compound & space group & functional & result \\
\hline
CaTaGaFe3Sn2 & P-4m2 & ML-r²SCAN & plasma frequency 2.08 eV \\
Ti3Fe4Co2RhAu2 & P4/mmm & ML-r²SCAN & plasma frequency 3.28 eV \\
Pr10In11Ni12Sn11 & P4/mmm & ML-r²SCAN & plasma frequency 2.34 eV \\
Pt5InGa2 & I4/mmm & ML-r2SCAN, from the Fermi surface & mean free-carrier plasma frequency ωpl 4.65 eV \\
BaNi5TlP2 & P4/mmm & ML-r²SCAN & plasma frequency 3.59 eV \\
WZn6Sb & Pmm2 & ML-r²SCAN & plasma frequency 3.97 eV \\
Zr7Co4Ni3Ir2 & P-1 & ML-r²SCAN & plasma frequency 2.11 eV \\
Li3Pd2Ga & I41/amd & ML-r²SCAN & plasma frequency 5.76 eV \\
Sc3Ti4Mo7 & C2/m & ML-r²SCAN & plasma frequency 2.93 eV \\
Ta2NbN4 & I4/mmm & ML-r²SCAN & plasma frequency 5.94 eV \\
ZnIrTe & F-43m & ML-r2SCAN+rVV10 & plasma frequency 5.67 eV \\
Si8Ag3Mo6Ir & P31m & ML-r²SCAN & plasma frequency 2.45 eV \\
Sr2CaPd7Si2 & R-3m & ML-r²SCAN & plasma frequency 3.80 eV \\
Cr2InTe & Pbcm & ML-r²SCAN & plasma frequency 2.04 eV \\
Sr2IrP & R3m & ML-r2SCAN+rVV10 & plasma frequency 3.33 eV \\
Y2CuAg & Amm2 & ML-r²SCAN & plasma frequency 3.60 eV \\
LuOs2Si2 & I4/mmm & ML-r²SCAN & plasma frequency 4.92 eV \\
Mg2AlFe9 & C222 & ML-r²SCAN & plasma frequency 4.31 eV \\
Y3V3Cu3Rh3S16 & R-3 & ML-r²SCAN & plasma frequency 0.84 eV \\
Zr2NbPd9 & P4/mmm & ML-r²SCAN & plasma frequency 2.68 eV \\
Ac10Mn2CrSn2Te14 & I4/m & ML-r²SCAN & plasma energy ħω_p (r2SCAN) 1.13 eV \\
LiMg15GaIr3 & P4/mmm & ML-r²SCAN & plasma frequency 4.55 eV \\
Co5Au4W & P4/mmm & ML-r²SCAN & plasma frequency 4.25 eV \\
CaTiRh & P4/nmm & ML-r²SCAN & plasma frequency 2.78 eV \\